Predictions of a model fitted to DFT for real and hypothetical materials

With ML-r²SCAN, we obtain for the hexagonal aluminum(10-11) surface in #191 a vacuum work function of 4.14 eV.